Values estimated by a neural network (not simulated directly).

[ML-r2SCAN] Rh7CuO2 (space group I4/mmm): ε2^inter(1.5 eV) = 37.1